Surrogate-model predictions

4H-SiC in P63mc, complex of B in place of one Si atom and a F_i interstitial by surrogate HSE06 (remark: shallow levels aren't counted) -> transition level above valence band (0/-2) 2.16 eV
rutile GeO2 in P42/mnm, complex of carbon in place of one oxygen atom and an O_i interstitial by ML-estimated HSE06 (remark: shallow levels aren't counted) -> ε(-1/-2) referenced to the valence band edge 3.27 eV
zinc-blende ZnS, complex of Al on the Zn site and a Li atom at an interstitial site by ML-predicted HSE06 (remark: shallow levels aren't counted) -> +2/0 level relative to the VBM 2.62 eV
zinc-blende ZnTe, Cu on Zn's site next to Na on Zn's site by estimated HSE06 (remark: shallow levels aren't counted) -> location of ε(0/-1) above the valence band edge 0.08 eV
monoclinic HfO2 in P21/c, Ta-on-Hf substitution paired with a single Fe atom replacing Hf at nearest-neighbour distance by surrogate HSE06 (remark: shallow levels aren't counted) -> transition level for +1/0 relative to the VBM 0.9 eV
silicon, interstitial Co in the first coordination shell of interstitial O by surrogate HSE06 (remark: shallow levels aren't counted) -> ε(+1/0) − E_V 1.11 eV
wurtzite AlN in P63mc, Lu_Al-Si_Al pair by surrogate HSE06 (remark: shallow levels aren't counted) -> E(+1/0) − E_VBM 5.22 eV
rock-salt MgO, nearest-neighbor pair of the magnesium vacancy and arsenic in place of one oxygen atom by ML-HSE06 (remark: shallow levels aren't counted) -> energy of the -1/-2 transition above the valence band top 3.52 eV
zinc-blende GaAs, Be on Ga's site next to K on Ga's site by ML-HSE06 (remark: shallow levels aren't counted) -> ε(-1/-2) referenced to the valence band edge 0.71 eV
diamond (C), F on C's site next to O on C's site by surrogate HSE06 (remark: shallow levels aren't counted) -> position of the 0/-1 level above the VBM 3.74 eV
hafnon, HfSiO4, W replacing a Hf atom next to Zn replacing a Si atom by estimated HSE06 (remark: shallow levels aren't counted) -> +1/0 ionization level above the VBM 0.9 eV
2H-WS2 in P63/mmc, Cl_S-Si_W complex by estimated HSE06 (remark: shallow levels aren't counted) -> transition level above valence band (0/-1) 0.15 eV
baddeleyite (ZrO2), As_Zr substitution next to a H interstitial by surrogate HSE06 (remark: shallow levels aren't counted) -> transition level for -2/-4 relative to the VBM 4.85 eV
rutile SnO2, 1NN complex of Cu at a site normally held by Sn with Cd occupying one Sn site by ML-predicted HSE06 (remark: shallow levels aren't counted) -> thermodynamic charge transition level (+1/0) from the valence band 0.44 eV
B4 ZnO, N_O-S_O complex by ML-predicted HSE06 (remark: shallow levels aren't counted) -> ε(0/-1) − E_V 1.61 eV
alpha-Al2O3, Hf_Al-Cl_i complex by ML-predicted HSE06 (remark: shallow levels aren't counted) -> energy of the +1/0 transition above the valence band top 3.72 eV
diamond-cubic Ge in Fd-3m, single Cl atom replacing Ge immediately neighbouring substitutional Al on the Ge site by estimated HSE06 (remark: shallow levels aren't counted) -> transition level above valence band (+2/+1) 0.31 eV
beta-Si3N4, Ga_N-Li_i pair by surrogate HSE06 (remark: shallow levels aren't counted) -> ε(+1/0) referenced to the valence band edge 3.12 eV
wurtzite GaN, 1NN complex of a single Nb atom replacing Ga with an empty Ga lattice site by ML-predicted HSE06 (remark: shallow levels aren't counted) -> +1/0 ionization level above the VBM 1 eV
monoclinic Ga2O3, Cu occupying one Ga site adjacent to a single Sc atom replacing Ga by ML-HSE06 (remark: shallow levels aren't counted) -> location of ε(0/-1) above the valence band edge 1.73 eV
Si2N2O in Cmc21, C on N's site next to Mo on Si's site by ML-HSE06 (remark: shallow levels aren't counted) -> +1/0 ionization level above the VBM 2.68 eV
low quartz (SiO2), Sr_Si substitutional defect paired with one Ga atom in place of a host Si atom at nearest-neighbour distance by ML-HSE06 (remark: shallow levels aren't counted) -> thermodynamic +2/+1 level above the valence band 0.14 eV
rutile TiO2, Hf-on-Ti substitution directly beside the Cr_i defect by ML-predicted HSE06 (remark: shallow levels aren't counted) -> transition level above valence band (+3/+2) 1.64 eV
cubic Sc2O3 in Ia-3, Mn on Sc's site next to Se on O's site by ML-estimated HSE06 (remark: shallow levels aren't counted) -> transition level above valence band (+5/+4) 0.14 eV
bulk 2H-WSe2, nearest-neighbour configuration of the Ba-on-W substitution and a single Re atom replacing W by surrogate HSE06 (remark: shallow levels aren't counted) -> location of ε(-1/-2) above the valence band edge 1.15 eV
bixbyite Y2O3, C on O's site next to Ca on Y's site by estimated HSE06 (remark: shallow levels aren't counted) -> +1/0 level, VBM-referenced 3.37 eV
rhombohedral LaAlO3 in R-3c, substitutional In on the Al site and Li on the Al sublattice side by side by surrogate HSE06 (remark: shallow levels aren't counted) -> 0/-2 level relative to the VBM 0.93 eV
A-type La2O3, As_La-C_La pair by ML-predicted HSE06 (remark: shallow levels aren't counted) -> +3/+1 level relative to the VBM 2.47 eV
zinc-blende GaP, nearest-neighbour pair of a vacancy left by a missing Ga atom and Br at a site normally held by P by ML-estimated HSE06 (remark: shallow levels aren't counted) -> +1/0 level, VBM-referenced 0.26 eV
bixbyite In2O3, Ga_In-Mn_i complex by ML-estimated HSE06 (remark: shallow levels aren't counted) -> transition level above valence band (+2/+1) 2.01 eV
tetragonal SrTiO3, 1NN complex of a single Li interstitial with substitutional Al on the Ti site by estimated HSE06 (remark: shallow levels aren't counted) -> E(+1/0) − E_VBM 0.43 eV
wurtzite BeO, Ag_Be-Ni_Be pair by estimated HSE06 (remark: shallow levels aren't counted) -> ε(-1/-2) − E_V 6.59 eV